Estimates, from a fitted model

# ML-estimated bulk modulus K [GPa]; ML-estimated formation enthalpy [eV/atom]; ML-estimated thermal conductivity k [W/(m K)]
CsGe3: 23 -0.19 2.2
Na2Sb0.01Os0.99O4: 49 -1.6 2.8
Lu0.6Yb0.4VO4: 150 -3.2 4.8
BaCaSi2O6: 80 -3.4 2.0
Mo3Sb5.51Te1.49: 110 -0.16 3.9
Bi0.97Sb0.03: 34 0.00 9
TiMnO4: 160 -2.5 5.8
Ba2Sb5: 31 -0.70 0.8
BaZr2SbO2F11: 38 -3.5 1.2
CdIr: 180 0.07 53
Ho4Tl3PSe6S4: 42 -1.4 0.63
Ir0.39Os0.61: 380 -0.02 77
BaZn7Se8: 55 -1.0 1.5
GdO (gadolinium monoxide) (Fm-3m): 150 -3.1 16
Sr4FeP4: 54 -1.1 1.5
Ca3Pr4Ga2Mo3O18: 130 -2.9 2.1